Estimated by a model fitted to DFT

Task: estimate the surrogate r2SCAN+rVV10 result for R-3c LaCuO3(11-20) on Im-3m Nb(110).
Answer: work of separation 5.93 J/m²